# Surrogate-model predictions for possibly hypothetical materials (not calculations)

| formula | space group | method | resistivity × MFP along the best axis [×10⁻¹⁶ Ω m²] |
|---|---|---|---|
| CaPt3Ge (calcium platinum germanide) | P4/nmm, no. 129 | ML-r2SCAN meta-GGA | 23.3 |
| Rh5CuHf6 | R-3m | ML-r2SCAN meta-GGA | 10.6 |
| LaMgAg4Al2 | R-3m | ML-r2SCAN meta-GGA | 11.3 |
| TiGe2Pd2 | Pmmm, no. 47 | ML-r2SCAN meta-GGA | 12.6 |
| Rh5Sn3 | Cmmm | ML-r2SCAN meta-GGA | 16.6 |
| La6Ge5Te | Cmmm, no. 65 | ML-r2SCAN+rVV10 | 27.6 |
| intermetallic CuPt4Sn | C2/m, no. 12 | ML-r2SCAN meta-GGA | 8.9 |
| W5As4 (tungsten arsenide) | I4/m, no. 87 | ML-r2SCAN meta-GGA | 12.7 |